Estimates, from a fitted model

# ML-estimated ΔH_f [eV/atom]; ML-estimated Young's modulus [GPa]; ML-estimated Debye θ [K]
YbSe$_2$ = -1.6 69 207
scandium triiodide = -1.4 23.5 134
Rb3Ge = -0.11 8.1 105
Br$_4$Te = -0.39 14.6 113
Pr$_2$Ag$_2$O$_4$ = -2.3 74 250
TaSb$_4$ = -0.14 115 245
AsNO = -0.47 67 344
GdRe$_3$O$_{12}$ = -2.1 56 254
BaCa$_2$F$_6$ = -4.2 86 393
H$_4$RuBrO$_4$ = -0.9 37.1 271
CeRu2S6 = -1.0 135 361
LiMgF$_3$ = -3.6 125 634
AsErO4 = -2.7 160 440
CeIr$_2$O$_6$ = -1.8 181 363
TiTeO5 = -2.0 196 518
neodymium dioxide = -3.2 165 412
V0.95Ti0.05BrO = -2.0 55 239
Nb$_5$La$_3$ (I4/mcm) = 0.05 57 172
Te$_3$Pb$_5$ = -0.24 47.1 139
SiZn (Pm-3m) = 0.06 94 358
YHf$_4$ = -0.05 113 230
Ni3Ge2 = -0.32 171 384
BaNb$_2$N$_4$ = -1.1 155 389
SmAgH2CO5 = -1.8 60 305
HfHg = -0.23 127 206
Tl4S17 = -0.12 20.2 158
NaCd$_{13}$ = -0.03 55 191
IrWO$_5$ = -1.5 162 336
Ca$_2$SnSe$_2$S = -1.6 72 266
LuAl = -0.45 100 262
CoCl = -0.71 37.9 216
Cs2ReBr6 = -1.3 16.5 114